Surrogate-model predictions

| compound | theory | remark | result |
|---|---|---|---|
| LaZn5(0001)/Rh(110) interface | estimated r2SCAN+rVV10 | - | ideal work of separation (W_sep) 4.15 J/m² |
| Re(0001) on HfN(001) (rock salt structure) | estimated r2SCAN+rVV10 | this method has passed no lab check, and failed one on pairs that react | separation work 3.49 J/m² |
| R-3 BaSnF6(01-12) on R-3m KBiS2(11-20) | estimated r2SCAN+rVV10 | - | ideal work of separation (W_sep) 0.42 J/m² |
| Ir(111) on Ti2N(110) (anti-rutile structure) | estimated r2SCAN+rVV10 | this method has passed no lab check, and failed one on pairs that react | separation work 4.46 J/m² |
| P-3m1 SrZn2P2(0001) on Fm-3m LiI(111) | estimated r2SCAN+rVV10 | - | ideal work of separation (W_sep) 0.7 J/m² |
| R-3m Bi(0001) on Pnma YF3(101) | estimated r2SCAN+rVV10 | this method failed a lab check: work of separation | ideal work of separation (W_sep) 0.28 J/m² |
| PdCu3(110)/hexagonal Co(0001) interface | estimated r2SCAN+rVV10 | - | ideal work of separation (W_sep) 3.04 J/m² |
| Te(10-10)/NbO2(100) interface | estimated r2SCAN+rVV10 | - | ideal work of separation (W_sep) 0.47 J/m² |
| Ti6O(10-10)/Re(10-10) interface | estimated r2SCAN+rVV10 | - | ideal work of separation (W_sep) 5.09 J/m² |
| Bi2Ru2O7(111)/RbDyS2(0001) interface | estimated r2SCAN+rVV10 | this method failed a lab check: work of separation | ideal work of separation (W_sep) 0.41 J/m² |
| CuPd(110) deposited on TaN-terminated Ta2N(10−11) | estimated r2SCAN+rVV10 | this method has passed no lab check, and failed one on pairs that react | separation work 3.16 J/m² |
| P63/mmc V2AlC(0001) on P42/nmc HfO2(100) | estimated r2SCAN+rVV10 | this method failed a lab check: work of separation | ideal work of separation (W_sep) 2.39 J/m² |
| Ti5Si3(0001)/BaSnF6(11-20) interface | estimated r2SCAN+rVV10 | this method failed a lab check: work of separation | ideal work of separation (W_sep) 1.95 J/m² |
| Hf3Ge2(111)/tetragonal YSi2(001) interface | estimated r2SCAN+rVV10 | - | ideal work of separation (W_sep) 2.94 J/m² |
| TiGe2(111)/Pb(111) interface | estimated r2SCAN+rVV10 | - | ideal work of separation (W_sep) 1.04 J/m² |
| I4/m Hf5Te4(110) on R3m InSe(0001) | estimated r2SCAN+rVV10 | this method failed a lab check: work of separation | ideal work of separation (W_sep) 0.51 J/m² |
| Cmcm InPO4(011) on Pnma Sr2Sn(100) | estimated r2SCAN+rVV10 | - | ideal work of separation (W_sep) 1.85 J/m² |
| rhombohedral MoS2(0001)/B6As(01-12) interface | estimated r2SCAN+rVV10 | - | ideal work of separation (W_sep) 1.11 J/m² |
| LiO(10-10)/LaCuOSe(100) interface | estimated r2SCAN+rVV10 | - | ideal work of separation (W_sep) 0.62 J/m² |
| Cu2SnTe3(010)/PdCu3(100) interface | estimated r2SCAN+rVV10 | - | ideal work of separation (W_sep) 1.72 J/m² |
| LuMg(100)/LuPd(110) interface | estimated r2SCAN+rVV10 | - | ideal work of separation (W_sep) 2.27 J/m² |
| I4/mcm W5Si3(101) on Cmcm Nb2B3(010) | estimated r2SCAN+rVV10 | - | ideal work of separation (W_sep) 4.35 J/m² |
| P4/mbm Mo3B2(100) on P6/mmm FeSn(20-21) | estimated r2SCAN+rVV10 | - | ideal work of separation (W_sep) 3.33 J/m² |
| P4/mbm Hf3Si2(100) on Pm-3m BaNbO3(100) | estimated r2SCAN+rVV10 | - | ideal work of separation (W_sep) 2.36 J/m² |
| tetragonal YSi2(001)/InGaP2(112) [zincblende (110)] interface | estimated r2SCAN+rVV10 | this method failed a lab check: work of separation | ideal work of separation (W_sep) 0.94 J/m² |
| tetragonal MoO2(001)/BaGeF6(01-12) interface | estimated r2SCAN+rVV10 | this method failed a lab check: work of separation | ideal work of separation (W_sep) 1.04 J/m² |
| Y3Ge4(001)/Nb3Ge(100) interface | estimated r2SCAN+rVV10 | - | ideal work of separation (W_sep) 2.94 J/m² |
| Sn(110)/Na3OCl(110) interface | estimated r2SCAN+rVV10 | this method failed a lab check: work of separation | ideal work of separation (W_sep) 0.63 J/m² |
| P42/mnm IrO2(100) on P6/mmm ThNi2(0001) | estimated r2SCAN+rVV10 | - | ideal work of separation (W_sep) 5.34 J/m² |
| Ti2N(110)/Ba2ZrS4(001) interface | estimated r2SCAN+rVV10 | this method failed a lab check: work of separation | ideal work of separation (W_sep) 1.62 J/m² |
| La(001) deposited on LaGaO3(120) | estimated r2SCAN+rVV10 | this method failed a lab check: a work of adhesion's change between two substrates | separation work 2.25 J/m² |
| ZrB12(111)/BaPd(010) interface | estimated r2SCAN+rVV10 | - | ideal work of separation (W_sep) 2.09 J/m² |